Au4 Ca3 Sb4 [Immm]
functional: ML-r²SCAN
solar absorptivity of the opaque material: 50 %